Estimated by a model fitted to DFT

ML-predicted r2SCAN+rVV10 predicts that I4/mmm WSi2(110) on I-42d CuBS2(101) (remark: this method failed a lab check: work of separation) has a work of interfacial separation of 1.8 J m⁻². ML-predicted r2SCAN+rVV10 predicts that cubic SrTl(100) grown on tetragonal Hf3Te2(001) has a work of interfacial separation of 1.01 J m⁻².